Machine-learning estimates, not calculations

SiC (F4̄3m, no. 216), diffusion of the Sr_{C}-V_{C} complex, 3C, 2- charge state by ML-estimated r²SCAN => migration barrier 4.86 eV